Machine-learning estimates, not calculations

- ScAl<sub>3</sub>(100) (Pm-3m)/TaO<sub>2</sub>(100) (P4<sub>2</sub>/mnm): ML-predicted r²SCAN+rVV10 work of separation 1.7 J/m²
- Mo<sub>2</sub>GaC(0001) (P6<sub>3</sub>/mmc)/BaSb<sub>2</sub>O<sub>6</sub>(10-11) (P-31m): ML-predicted r²SCAN+rVV10 (remark: this method failed a lab check: work of separation) work of separation 2.9 J/m²
- YSi<sub>2</sub>(103) (I4<sub>1</sub>/amd)/Ni<sub>3</sub>N(0001) (P6<sub>3</sub>22): ML-predicted r²SCAN+rVV10 work of separation 3.7 J/m²
- Ta<sub>2</sub>GaC(0001) (P6<sub>3</sub>/mmc)/ZrB<sub>2</sub>(0001) (P6/mmm): ML-predicted r²SCAN+rVV10 work of separation 7.8 J/m²
- Pnma HfSi(001) on Fd-3m Gd2Ti2O7(100): ML-predicted r²SCAN+rVV10 (remark: this method failed a lab check: work of separation) work of separation 1.3 J/m²
- TiAl(110) (P4/mmm)/RbN<sub>3</sub>(001) (I4/mcm): ML-predicted r²SCAN+rVV10 (remark: this method failed a lab check: work of separation) work of separation 1.4 J/m²
- valentinite-type Sb<sub>2</sub>O<sub>3</sub>(100) covered by Al<sub>3</sub>Sc(111): ML-predicted r²SCAN+rVV10 (remark: this method failed a lab check: a work of adhesion's change between two substrates) work of separation 0.5 J/m²
- Rh<sub>2</sub>S<sub>3</sub>(010) (Pbcn)/PbS(110) (Fm-3m): ML-predicted r²SCAN+rVV10 work of separation 0.8 J/m²
- R-3m NaYS2(0001) on Pnma SrY2O4(100): ML-predicted r²SCAN+rVV10 work of separation 0.8 J/m²
- valentinite-type Sb<sub>2</sub>O<sub>3</sub>(100) covered by CoAl(110): ML-predicted r²SCAN+rVV10 (remark: this method failed a lab check: a work of adhesion's change between two substrates) work of separation 0.7 J/m²
- Sr<sub>2</sub>Nb<sub>5</sub>O<sub>9</sub>(001) (P4/mmm)/LuRh<sub>2</sub>(100) (Fd-3m): ML-predicted r²SCAN+rVV10 work of separation 2.2 J/m²
- Pmmn Cu3Sn(100) on Fd-3m YRh2(111): ML-predicted r²SCAN+rVV10 work of separation 3 J/m²
- ZrB<sub>12</sub>(110) (Fm-3m)/Ca<sub>2</sub>ZnN<sub>2</sub>(001) (I4/mmm): ML-predicted r²SCAN+rVV10 (remark: this method failed a lab check: work of separation) work of separation 2.3 J/m²
- ZnTe(100) (F-43m)/CdS(110) (F-43m): ML-predicted r²SCAN+rVV10 work of separation 0.6 J/m²
- Si<sub>2</sub>N<sub>2</sub>O(110) (Cmc2<sub>1</sub>)/SrCu<sub>2</sub>O<sub>2</sub>(100) (I4<sub>1</sub>/amd): ML-predicted r²SCAN+rVV10 work of separation 2.4 J/m²
- Ta<sub>4</sub>AlC<sub>3</sub>(0001) (P6<sub>3</sub>/mmc)/Nb<sub>3</sub>Au(100) (Pm-3n): ML-predicted r²SCAN+rVV10 work of separation 4.8 J/m²
- orthorhombic perovskite-type YAlO<sub>3</sub>(100) covered by Ag(001): ML-predicted r²SCAN+rVV10 (remark: this method failed a lab check: a work of adhesion's change between two substrates) work of separation 0.9 J/m²
- Pd<sub>2</sub>Si(11-21) (P-62m)/CuAlTe<sub>2</sub>(110) (I-42d): ML-predicted r²SCAN+rVV10 (remark: this method failed a lab check: work of separation) work of separation 1.1 J/m²
- Ni<sub>3</sub>S<sub>2</sub>(01-12) (R32)/GaAs(110) (F-43m): ML-predicted r²SCAN+rVV10 (remark: this method failed a lab check: work of separation) work of separation 1.6 J/m²
- MoN(11-20) (P6<sub>3</sub>mc)/CaI<sub>2</sub>(0001) (P-3m1): ML-predicted r²SCAN+rVV10 (remark: this method failed a lab check: work of separation) work of separation 0.5 J/m²
- NiAs(10-10) (P6<sub>3</sub>/mmc)/CuS(0001) (P6<sub>3</sub>/mmc): ML-predicted r²SCAN+rVV10 work of separation 1.1 J/m²
- Pm-3m CoAl(110) on I4/m Zr5Te4(100): ML-predicted r²SCAN+rVV10 work of separation 1.2 J/m²
- I4/mmm Rb2HgO2(001) on Pm-3m BaZrO3(110): ML-predicted r²SCAN+rVV10 work of separation 0.3 J/m²
- YN(100) (Fm-3m)/Ca<sub>3</sub>PN(100) (Pm-3m): ML-predicted r²SCAN+rVV10 work of separation 1 J/m²
- AgCuS(010) (Cmcm)/SrTiO<sub>3</sub>(100) (Pm-3m): ML-predicted r²SCAN+rVV10 work of separation 0.4 J/m²
- Ir<sub>3</sub>Si(101) (I4/mcm)/IrGe(001) (Pnma): ML-predicted r²SCAN+rVV10 work of separation 3.5 J/m²
- SrMg(100) (Pm-3m)/TaP(101) (I4<sub>1</sub>md): ML-predicted r²SCAN+rVV10 work of separation 2.5 J/m²
- Sc<sub>2</sub>C(01-11) (P-3m1)/In(101) (I4/mmm): ML-predicted r²SCAN+rVV10 work of separation 1.7 J/m²
- Pb(110) (Fm-3m)/Ni<sub>3</sub>C(01-12) (R-3c): ML-predicted r²SCAN+rVV10 work of separation 2.5 J/m²
- V<sub>3</sub>Sb(111) (Pm-3n)/Pt<sub>2</sub>Si(101) (I4/mmm): ML-predicted r²SCAN+rVV10 work of separation 4.1 J/m²
- Ru<sub>2</sub>Si(100) (Pnma)/ScGe<sub>2</sub>(010) (Cmcm): ML-predicted r²SCAN+rVV10 work of separation 4.8 J/m²
- Nb<sub>6</sub>C<sub>5</sub>(021) (C2/m)/CrB(111) (Cmcm): ML-predicted r²SCAN+rVV10 work of separation 3.5 J/m²